compound & symmetry & system & method & remark & result \\
\hline
Ba3BeSe4 & I-42m & (001) surface, from the bulk band edges & ML-r²SCAN+rVV10 & - & ionization potential 4.26 eV \\
monoclinic Mg1 O8 P2 Sn1 & C2/m, #12 & temp. 300 K & ML-r²SCAN & - & kL (no isotope scattering) 8.5 W/(m·K) \\
tungsten in palladium at 550 K & - & - & ML-r²SCAN & - & intergranular segregation free energy -0.16 eV \\
Si0.52Al0.48O1.13N0.42 glass & - & - & ML-r²SCAN+rVV10 & a learned potential made the glass & density 2.85 g/cm^3 \\
hexagonal Au8 Ba7 P8 Sr1 & P6_3/mmc, #194 & - & ML-r²SCAN+rVV10 & without LO-TO splitting & highest optical phonon frequency at Γ 296 cm⁻¹ \\
(105) tetragonal Pr-Fe compound PrFe8 surface & I4/mmm, #139 & - & ML-r²SCAN & - & vacuum work function 3.52 eV \\
P-3m1 SrMg2As2(10-11) on P21/m HfS3(001) & - & - & ML-r²SCAN+rVV10 & this method failed a lab check & work of separation (WoS) 0.44 J m⁻² \\
monoclinic Ba1 C2 Cs1 O6 & C2/c, #15 & - & ML-r²SCAN & - & plasma frequency 0.52 eV \\
monoclinic Ga1 K1 Mo2 O11 Ta2 & Cc, #9 & temp. 300 K & ML-r²SCAN & - & kL (no isotope scattering) 3.9 W/(m·K) \\
triclinic Cu3 Fe3 K6 Sb2 Se14 & P1, #1 & temp. 300 K & ML-r²SCAN & - & kL (no isotope scattering) 0.44 W/(m·K) \\
K2Na4Be2O5 & P42/mnm & Li on Be's site & ML-HSE06 & further charges may be stable & acceptor ionization energy (0/-) 1.20 eV \\
monoclinic C1 Hf5 Te3 & C2/m, #12 & - & ML-r²SCAN & - & predicted E_gap 0.00 eV \\
MgO/Al2O3-doped ZnO glass (10.4 mol% MgO and 3.6 mol% Al2O3) & - & - & ML-r²SCAN & a learned potential made the glass & static dielectric constant 11.4 \\
amorphous Si73Mg27 oxynitride with 7% N & - & - & ML-HSE06 & a learned potential made the glass & predicted electronic band gap taking tail states into account 4.92 eV \\
(221) cubic Y-Rh compound YRh3 surface & Pm-3m, #221 & - & ML-r²SCAN & - & surface formation energy 1.87 J m⁻² \\
monoclinic Br1 O2 Sr1 Tl1 & P2_1/m, #11 & - & ML-r²SCAN+rVV10 & - & conduction-band effective mass 0.48 m_e \\
GaSe(0001) [P-6m2] deposited on GaAs(111)B [F-43m], fit 2 & - & - & ML-r²SCAN+rVV10 & this method failed a lab check & work of separation (WoS) 0.30 J m⁻² \\
monoclinic C10H6Br2O2 & P2_1/c, #14 & - & ML-HSE06 & - & predicted E_gap 3.55 eV \\
amorphous Al2O3 covered by Mg3La & - & - & ML-r²SCAN & a learned potential made the glass; this method failed a lab check & Φm,eff 3.38 eV \\
tetragonal tantalum phosphide (Ta41P23) & P422, #89 & - & ML-r²SCAN & - & bulk modulus B 235 GPa \\
monoclinic Cd4 Dy1 Ni23 Os1 Si8 & P2/m, #10 & - & ML-r²SCAN & - & G-modulus 75 GPa \\
Ti3O3N2 & Cmcm & interstitial Na, in the growth that favours it most & ML-r²SCAN with HSE06 band edges & further charges may be stable & formation energy for EF in the middle of the band gap 0.48 eV \\
Fm-3m Au(100) on I-42d CdGeAs2(101) & - & - & ML-r²SCAN+rVV10 with HSE06 band edges & this method failed a lab check & φBn 0.23 eV \\
orthorhombic Ca1 F12 Ga2 Rb2 Sr1 & Imma, #74 & - & ML-r²SCAN & without LO-TO splitting & highest optical phonon frequency at Γ 589 cm⁻¹ \\